{"formula": "francium tantalum fluoride FrTaF₆", "sg": "R3̄, no. 148", "xc": "ML-r2SCAN", "high-frequency dielectric constant ε_∞ (r2SCAN)": 2.14}
{"formula": "MgSe₂O₅", "sg": "Pbcn, no. 60", "case": "Mn(Mg)", "xc": "ML-r2SCAN with HSE06 band edges", "remark": "further charges may be stable", "donor level (+/0) above E_v [eV]": 1.48}
{"formula": "In₀.₁₂₅Ga₀.₈₇₅As₀.₁₂₅Sb₀.₈₇₅/Al₀.₀₆₂₅Ga₀.₉₃₇₅Sb, coherently strained to (001)-oriented InAs", "xc": "ML-HSE06 + spin-orbit coupling", "remark": "this method failed a lab check", "conduction band offset of the second layer with respect to the first layer [eV]": 0.24}
{"formula": "Zn₂CdAg₃Mg₆Sb₃Te₆", "sg": "P3m1, no. 156", "case": "(0001) surface plane", "xc": "an ML model of the study of adsorption in HSE06+D4 (starting from r2SCAN+rVV10's structures)", "HSE06+D4 adsorption energy of hydrogen [eV]": 0.56}
{"formula": "Ba2MgAg4Te3", "sg": "P-4m2", "xc": "ML-r2SCAN", "E_f [eV/atom]": -0.81}
{"formula": "TbY3Sn2P4", "sg": "P63/mmc", "case": "neutral Tb vacancy, Tb-rich", "xc": "ML-r2SCAN", "E_form [eV]": 5.61}
{"formula": "francium nickel chloride FrNiCl₃", "sg": "P6₃/mmc, no. 194", "case": "(213̄0) surface plane, from the bulk band edges", "xc": "ML-r2SCAN+U", "IP [eV]": 6.78}
{"formula": "lithium manganese gold oxide LiMnAuO₄", "sg": "Imma, no. 74", "xc": "ML-r2SCAN+U", "effective hole mass [m_0]": 2.63}
{"formula": "amorphous SiO2/HfO2 with an oxide layer of 50% Be and 50% Yb", "xc": "ML-r2SCAN", "remark": "a learned potential made the glass; this method failed a lab check; the HfO2 is largely crystalline", "threshold voltage shift [V]": -0.139}
{"formula": "Co3CuAl4", "sg": "Im-3m", "case": "(110) surface", "xc": "ML-RPBE", "H adsorption energy (RPBE) [eV]": -0.34}
{"formula": "monolayer InSe on Ir(110)", "xc": "ML-r2SCAN+rVV10", "unrelaxed W_sep [J/m^2]": 2.06}
{"formula": "Ta-Au compound TaAu₃", "sg": "Pm3̄m, no. 221", "xc": "ML-r2SCAN", "electron-phonon resistivity at 300 K [μΩ·cm]": 26.3}